Rb6YScAl4Se12 [P21] / ML-HSE06 / predicted band gap: 3.45 eV